Calculated results with some random noise added

approximate HSE06 gives the Mg_Si-Zr_Si complex in α-quartz SiO2 a binding energy (positive if they attract) (Fermi level at the conduction band's bottom) of -0.34 eV. approximate HSE06 predicts that a nearest-neighbor pair of a Cr interstitial and Al on the Si site in c-Si has a binding energy of the 0 complex of 0.89 eV.